# Learned estimates of DFT results for possibly hypothetical materials (not simulated directly)

When Fe7Ba2Ca3 in R3m is calculated with ML-r2SCAN+rVV10, the μ_0M_s is 0.21 T.
When Ga2MnSi3 in Pmm2 is calculated with ML-DFT-r2SCAN, the μ_0M_s is 0.00 T.
We ran ML-r2SCAN+U on Mn2Ba4O7 in R-3c and found that its μ_0M_s is 0.00 T.
We ran ML-r2SCAN+rVV10 on Sc3NiCd4Cu8Se12S4 in Cm and found that its μ_0M_s is 0.01 T.